| Compound | Functional | Remark | φ<sub>Bp</sub> [eV] |
|---|---|---|---|
| TlBr (110) contacted by Co<sub>2</sub>FeAl (110), lattice match 3 | ML-r²SCAN+rVV10 with HSE06 band edges | this method failed a lab check | 1.87 |
| GdScO<sub>3</sub> (100) contacted by SrNb<sub>4</sub>O<sub>6</sub> (001) | ML-r²SCAN+rVV10 with HSE06 band edges | this method failed a lab check; 4f levels left out | 3.80 |